At the ML-r2SCAN level, Al3CuW3O14 (space group Pa-3) (remark: without LO-TO splitting) shows a highest phonon wavenumber at q = 0 (without LO–TO splitting) of 1022 cm-1.
According to ML-r2SCAN+U, Co2ScSbO6 (space group R3) (remark: without LO-TO splitting) has a highest phonon wavenumber at q = 0 (without LO–TO splitting) of 683 cm-1.
At the ML-HSE06 level, Ca2GaTaO6 (space group P21/c) (remark: without LO-TO splitting) shows a highest phonon wavenumber at q = 0 (without LO–TO splitting) of 835 cm-1.
According to ML-r2SCAN, SmBTe3 (space group Pna21) (remark: without LO-TO splitting) has a highest phonon wavenumber at q = 0 (without LO–TO splitting) of 671 cm-1.
According to ML-r2SCAN+U, KVHBP2O9 (space group P-1) (remark: without LO-TO splitting) has a highest phonon wavenumber at q = 0 (without LO–TO splitting) of 2577 cm-1.
At the ML-r2SCAN+U level, Cr4O5F2 (space group P1) (remark: without LO-TO splitting) shows a highest phonon wavenumber at q = 0 (without LO–TO splitting) of 711 cm-1.
At the ML-r2SCAN+rVV10 level, CsTmZnTe3 (space group Pmn21) (remark: without LO-TO splitting) shows a highest phonon wavenumber at q = 0 (without LO–TO splitting) of 189 cm-1.
According to ML-r2SCAN+U, KTi3SbPt6O21 (space group P212121) (remark: without LO-TO splitting) has a highest phonon wavenumber at q = 0 (without LO–TO splitting) of 803 cm-1.